Machine-learning estimates, not calculations

ML-r2SCAN+rVV10 gives the TbHg(100)/ZnIn2Se4(100) interface (remark: this method failed a lab check: work of separation) a work of separation of 2.49 J m⁻².
ML-r2SCAN+rVV10 predicts that the Co2Si(001)/HfSi2(010) interface has a work of separation of 4.74 J m⁻².
ML-r2SCAN+rVV10 gives the Li3N(10-10)/cubic ZrO2(111) interface a work of separation of 0.71 J m⁻².
ML-r2SCAN+rVV10 gives the TiSi2(021) (Cmcm)/Sr3As4(010) interface (remark: this method failed a lab check: work of separation) a work of separation of 1.13 J m⁻².
ML-r2SCAN+rVV10 gives the Pt2Si(101)/NdZn(111) interface a work of separation of 3.23 J m⁻².
ML-r2SCAN+rVV10 gives the tetragonal BaTiO3(110)/cubic HfO2(110) interface a work of separation of 1.25 J m⁻².
ML-r2SCAN+rVV10 gives the Y3TaO7(110)/LuNbO4(22-1) interface a work of separation of 2.88 J m⁻².
ML-r2SCAN+rVV10 predicts that the TaN(11-20) (P-62m)/Pa(110) interface has a work of separation of 4.4 J m⁻².